Wherever a method is named below, the value is a machine-learned estimate of what it would give, not a calculation or measurement. Some random noise has been added.

Method: estimated r2SCAN; property: bulk-to-interface transfer energy (dopant energy at the best interface site minus that in the semiconductor); structure: substitutional C at an interface site in the Hf2Au/Si(110) stack (remark: an idealized interface); value: -2.0 eV.
Method: estimated HSE06; property: binding energy; structure: the first-neighbour pair formed by Y occupying one In site and an interstitial O atom in In0.5Ga0.5As, with In and Ga in alternate (001) planes (the real alloy is mostly random) (remark: all defects neutral); value: about 1.20 eV.
Density functional theory with estimated r2SCAN puts the work of separation for the interface between In(101) and BaF2(111) (fluorite structure) containing a sheet density of 7.6e14 S atoms per cm² (remark: not checked against measurements) at 0.2 J/m2.
In estimated HSE06, the pairing energy (isolated neutral defects minus neutral pair, positive if bound) associated with an added Cu atom on top of the layer and an adsorbed Co atom in adjacent positions in the monolayer MoTe2 lattice is 0.7 eV.
System: an extra B atom between lattice sites at the interface between V3Pd and Si(110) (remark: an idealized interface); functional: estimated r2SCAN; dopant segregation energy (best interface site relative to the semiconductor interior, negative if the interface is preferred): about -3.3 eV.
The short answer is that the estimated HSE06 defect-pair binding energy for a single Zn interstitial adjacent to Mg substituting for Si in SiGe (F-43m) (remark: all defects neutral) is 2.14 eV.
The neutral-interstitial binding energy obtained with estimated HSE06 for a single CV defect in Ge (Fd-3m) with one Zn atom in an interstitial position attached is about 4.8 eV.
For the centre in monolayer WSe2 resulting from the capture of an extra Pd atom on the monolayer by a vacancy on the W sublattice, we find the estimated HSE06 binding energy (drop in energy from two distant neutral defects to one neutral pair) to be 3.8 eV.
